{"compound": "amorphous 63.6SnO2-13.6Ga2O3-22.7SiO2 (mol%)", "method": "ML-r2SCAN with HSE06's shift", "remark": "a learned potential made the glass; this method failed a lab check", "predicted Tauc gap [eV]": 2.85}
{"compound": "CuGePS", "space_group": "R3m", "system": "Mg on Cu's site", "method": "ML-HSE06 hybrid DFT", "remark": "further charges may be stable", "transition level above valence band (+1/0) [eV]": 0.57}
{"compound": "Ge3Si", "space_group": "P-4m2", "system": "germanium vacancy diffusion, path: the easiest", "method": "ML-HSE06 on a learned potential's paths", "migration barrier [eV]": 0.40}
{"compound": "LiPtSb", "space_group": "P-6m2", "system": "neutral Pt vacancy, Pt-rich", "method": "ML-r2SCAN meta-GGA", "formation energy [eV]": 0.89}
{"compound": "La4AuIn", "space_group": "P21/m", "method": "ML-r2SCAN meta-GGA", "plasma frequency [eV]": 2.21}
{"compound": "P63/mmc InGaO3(0001) on Fm-3m LiBr(100)", "method": "ML-r2SCAN+rVV10", "remark": "this method failed a lab check", "work of separation [J/m²]": 0.57}
{"compound": "Ir2P (100) [Fm-3m] on TlBiTe2 (0001) [R-3m]", "method": "ML-r2SCAN+rVV10 with HSE06 band edges", "remark": "this method failed a lab check", "electron barrier [eV]": -0.48}
{"compound": "Be2InBTe2S2", "space_group": "I4/mmm", "method": "ML-r2SCAN meta-GGA", "shear modulus [GPa]": 24.0}